Estimates, from a fitted model

compound | ML-estimated energy gap [eV]
Bi3Cl0.97F0.03O4 (space group C2/c) = 2.9
Gd0.65Sc1.35Se3 = 1.1
Ga₃ZnNd₃Te₁₀ = 0.8
Rb2SnF6 = 7.6
tetragonal AlHg₂AgSe₄ (space group I4̄2m) = 0.9
Ba₀.₆Pb₀.₄PS₃ = 3.1
KSb₀.₀₁As₀.₉₉Se₂ = 1.7
Cs₂Cr₀.₁₅S₀.₈₅O₄ = 3.4